Machine-learning estimates, not calculations

| crystal | case | method | migration enthalpy [eV] |
|---|---|---|---|
| HfO2 | diffusing N interstitials, q = +3, polar orthorhombic | ML-estimated r2SCAN | 1.08 |